Estimates for ideal, clean interfaces

Compound & Functional & Ideal work of separation (W$_{sep}$) [J m⁻²] \\
\hline
Fm-3m TbTe(100) on P4/nmm TaMoN(001) & ML-r2SCAN+rVV10 & 1.15 \\
Li$_{2}$S (110) on RbAlF$_{4}$ (100) & ML-r2SCAN+rVV10 & 0.68 \\